Estimated by a model fitted to DFT

ML-predicted DFT-HSE06 run on aluminum arsenide (#216), interstitial vanadium diffusion, zinc-blende, charge state -1 finished: migration barrier = 1.47 eV
ML-estimated DFT-HSE06 run on tin monoxide (#129), O-vacancy-assisted migration of O-site As, tetragonal, charge state -1 finished: migration barrier = 2.36 eV
estimated DFT-r2SCAN run on CaF2 (Fm-3m), Sb migration by the interstitial mechanism, fluorite-type, charge -1 finished: migration barrier = 0.71 eV
ML-predicted DFT-r2SCAN run on ZnSe (F-43m), C migration by the interstitial mechanism, zinc-blende, charge -1 finished: migration barrier = 0.84 eV
ML-predicted DFT-r2SCAN run on silicon (#227), interstitial Se diffusion, diamond-cubic, charge state +2 finished: migration barrier = 1.53 eV
ML-predicted DFT-r2SCAN run on LaAlO3 (R-3c), N migration by the interstitial mechanism, rhombohedral, charge -3 finished: migration barrier = 1.76 eV
ML-estimated DFT-r2SCAN run on tungsten disulfide (#194), interstitial P diffusion, bulk 2H, charge state -1 finished: migration barrier = 1.08 eV
surrogate DFT-HSE06 run on germanium dioxide (#152), interstitial N diffusion, α-quartz, charge state +1 finished: migration barrier = 1.55 eV
ML-DFT-HSE06 run on YAG (#230), interstitial Sn diffusion, garnet, charge state 0 finished: migration barrier = 0.71 eV
ML-DFT-HSE06 run on magnesium oxide (#225), interstitial N diffusion, rock-salt, charge state -3 finished: migration barrier = 2.04 eV
ML-predicted DFT-r2SCAN run on gallium arsenide (#216), As-vacancy-assisted migration of As-site C, zinc-blende, charge state -2 finished: migration barrier = 2.37 eV
ML-predicted DFT-r2SCAN run on Al2O3 (C2/m), Mg migration by the interstitial mechanism, θ-phase, charge 0 finished: migration barrier = 0.57 eV
ML-predicted DFT-r2SCAN run on TaC (Fm-3m), Sn migration by the vacancy mechanism, rock-salt, on C's site, paired with a vacancy of C finished: migration barrier = 4.84 eV
ML-DFT-r2SCAN run on titanium dioxide (#141), interstitial Mo diffusion, anatase, charge state +6 finished: migration barrier = 2.26 eV
ML-predicted DFT-HSE06 run on ZrO2 (P21/c), Ni migration by the interstitial mechanism, monoclinic, charge +1 finished: migration barrier = 2.49 eV
surrogate DFT-r2SCAN run on SiC (P63mc), Hf migration by the interstitial mechanism, 4H, charge +1 finished: migration barrier = 2.19 eV
ML-predicted DFT-HSE06 run on gallium phosphide (#216), interstitial Si diffusion, zinc-blende, charge state -2 finished: migration barrier = 1.02 eV
ML-predicted DFT-r2SCAN run on Cu2O (Pn-3m), K migration by the interstitial mechanism, cuprite, charge +1 finished: migration barrier = 0.24 eV
ML-DFT-r2SCAN run on GaN (P63mc), Ni migration by the interstitial mechanism, wurtzite, charge +3 finished: migration barrier = 1.48 eV
surrogate DFT-HSE06 run on HZO (#7), interstitial B diffusion, ordered ferroelectric, charge state +1 finished: migration barrier = 1.31 eV
estimated DFT-HSE06 run on gallium oxide (#12), interstitial Mo diffusion, β-phase, charge state +6 finished: migration barrier = 2.02 eV
estimated DFT-HSE06 run on boron arsenide (#216), B-vacancy-assisted migration of B-site Hf, zinc-blende, charge state -2 finished: migration barrier = 3.89 eV
surrogate DFT-r2SCAN run on hafnium oxide (#14), O-vacancy-assisted migration of O-site Si, monoclinic, charge state -2 finished: migration barrier = 3.31 eV
ML-predicted DFT-r2SCAN run on ZnS (F-43m), Te migration by the vacancy mechanism, zinc-blende, on S's site, paired with a vacancy of S, charge 0 finished: migration barrier = 2.68 eV
ML-DFT-r2SCAN run on scandium oxide (#206), Sc-vacancy-assisted migration of Sc-site Ca, bixbyite, charge state -4 finished: migration barrier = 2.54 eV
ML-estimated DFT-HSE06 run on carbon (#227), C-vacancy-assisted migration of C-site As, diamond-cubic, charge state -2 finished: migration barrier = 7.52 eV
ML-DFT-HSE06 run on SiGe (#216), interstitial vanadium diffusion, ordered zinc-blende, charge state 0 finished: migration barrier = 1.41 eV
ML-predicted DFT-HSE06 run on indium oxide (#206), In-vacancy-assisted migration of In-site Mn, bixbyite, charge state +1 finished: migration barrier = 2.7 eV
estimated DFT-HSE06 run on silicon nitride (#176), interstitial Fe diffusion, β-phase, charge state +2 finished: migration barrier = 0.3 eV
estimated DFT-HSE06 run on hafnium silicate (#141), interstitial Ta diffusion, zircon-type, charge state +1 finished: migration barrier = 0.73 eV
ML-estimated DFT-r2SCAN run on boron nitride (#194), interstitial Cu diffusion, hexagonal, charge state -1 finished: migration barrier = 0.15 eV
surrogate DFT-r2SCAN run on yttrium fluoride (#62), F-vacancy-assisted migration of F-site Se, orthorhombic, charge state -2 finished: migration barrier = 2.34 eV